TiSnO4 in I41md, Ta on Ti's site by ML-r2SCAN with HSE06 band edges (remark: further charges may be stable) → (-1/0) CTL above the VBM 3.53 eV
CdGaAlS$_4$ in Imma by ML-r²SCAN → hole effective mass 0.86 m₀
Mg2Pd5Ag in I4/mmm by ML-r²SCAN → estimated band gap 0.00 eV
K$_3$Ca$_2$Br$_7$ in I4/mmm by ML-r²SCAN → ion-clamped dielectric constant (r²SCAN) 2.68
junction between In$_{0.125}$Al$_{0.75}$Ga$_{0.125}$As and GaP grown on GaAs(001) by ML-HSE06 with spin–orbit coupling (remark: this method failed a lab check) → VBM of the first layer relative to the second layer -0.08 eV
Fe(110) deposited on BaO-terminated BaSnO$_3$(001) by ML-r2SCAN+rVV10 with HSE06 band edges → φ$_{Bn}$ -0.62 eV
Mg$_2$TaN$_3$ (010) surface in C2/c, from the bulk band edges by ML-r²SCAN → valence band maximum below the vacuum level 4.47 eV
NaNbN$_2$ (11$\bar{2}$0) surface in R3m by ML-r²SCAN → valence band maximum below the vacuum level 3.94 eV
CrSbS$_4$ (2L) by ML-r2SCAN+rVV10 (remark: this method failed a lab check) → ideal work of separation 0.272 J/m^2
IrSi$_3$In$_3$ in P1 by ML-r²SCAN → E$_{form}$ -0.10 eV atom⁻¹
Na$_2$Cu$_2$TeO$_6$ (10$\bar{1}$) surface in C2/m, from the bulk band edges by ML-r²SCAN → valence band maximum below the vacuum level 5.40 eV
MgCSeO$_3$ in C2/m by ML-HSE06 → electronic contribution to the dielectric constant 3.05